Surrogate-model predictions

| Crystal | Symmetry | Case | Functional | Remark | Result |
|---|---|---|---|---|---|
| cubic Sc$_2$O$_3$ | - | vacancy-cobalt pair (V$_{\mathrm{Sc}}$–Co$_{\mathrm{i}}$) | ML-estimated HSE06 | shallow levels aren't counted | (2-/3-) defect level above the top of the valence band 5.64 eV |
| GaN | - | sulfur-vacancy pair (S$_{\mathrm{N}}$–V$_{\mathrm{Ga}}$) | surrogate HSE06 | shallow levels aren't counted | (0/-) defect level above the top of the valence band 1.5 eV |
| baddeleyite-type HfO$_2$ | - | lutetium-vacancy pair (Lu$_{\mathrm{Hf}}$–V$_{\mathrm{Hf}}$) | surrogate HSE06 | shallow levels aren't counted | (0/-) defect level above the top of the valence band 1.1 eV |
| HfZrO4 | Pc | K on Zr's site next to Ti on Zr's site, an ordered alloy | estimated HSE06 | shallow levels aren't counted | (0/-) defect level above the top of the valence band 1.07 eV |
| InGaZnO$_4$ | P2/m | lithium-sodium pair (Li$_{\mathrm{Zn}}$–Na$_{\mathrm{Ga}}$), ordered alloy | estimated HSE06 | shallow levels aren't counted | (+/0) defect level above the top of the valence band 0.48 eV |
| hafnon (HfSiO$_4$) | - | titanium-nickel pair (Ti$_{\mathrm{Hf}}$–Ni$_{\mathrm{i}}$) | surrogate HSE06 | shallow levels aren't counted | (2+/+) defect level above the top of the valence band 2.43 eV |
| theta-Al$_2$O$_3$ | - | lanthanum-magnesium pair (La$_{\mathrm{Al}}$–Mg$_{\mathrm{Al}}$) | ML-estimated HSE06 | shallow levels aren't counted | (0/-) defect level above the top of the valence band 1.26 eV |
| monoclinic Ga$_2$O$_3$ | - | phosphorus-tellurium pair (P$_{\mathrm{Ga}}$–Te$_{\mathrm{O}}$) | ML-estimated HSE06 | shallow levels aren't counted | (6+/4+) defect level above the top of the valence band 0.52 eV |
| cuprite Cu$_2$O | - | carbon-nitrogen pair (C$_{\mathrm{i}}$–N$_{\mathrm{i}}$) | estimated HSE06 | shallow levels aren't counted | (+/0) defect level above the top of the valence band 1.43 eV |
| α-quartz SiO$_2$ | - | tin-vacancy pair (Sn$_{\mathrm{Si}}$–V$_{\mathrm{O}}$) | surrogate HSE06 | shallow levels aren't counted | (0/-) defect level above the top of the valence band 6.23 eV |
| Si | - | complex formed by lithium in an interstitial position and vanadium in an interstitial position | surrogate HSE06 | shallow levels aren't counted | (2+/+) defect level above the top of the valence band 0.53 eV |
| GaP | - | chlorine-zirconium pair (Cl$_{\mathrm{P}}$–Zr$_{\mathrm{Ga}}$) | estimated HSE06 | shallow levels aren't counted | (0/-) defect level above the top of the valence band 2.09 eV |